All results below come from a machine-learned surrogate that estimates what the named method would give; none is a calculation or measurement. Some random noise has been added.

Note on a Ru–F defect pair (Ru_i–F_Si) in elemental silicon: E_bind for neutral pair from neutral constituents (energy cost of separating the pair) with ML-estimated HSE06 is 2.6 eV.
The binding energy (positive if they attract) (between neutral defects) for Cr in an interstitial position neighboring Si-site Li (Cr<sub>i</sub>–Li<sub>Si</sub>) in zinc blende Si<sub>0.5</sub>Ge<sub>0.5</sub> (ordered alloy structure), according to ML-estimated HSE06, is 2.08 eV.
Going by ML-estimated HSE06, the pair binding energy for neutral defects (energy cost of separating the pair) for the complex formed by the Cu interstitial and Si-site Be (Cuᵢ–Be_Si) in zinc blende SiGe (an ordered alloy) should be 1.79 eV.
Checked the ML-estimated HSE06 binding energy (positive if they attract) (between neutral defects) for Nb on Ge's site next to Re on Si's site in zinc-blende SiGe (F-43m, an ordered alloy) and got 2.4 eV.
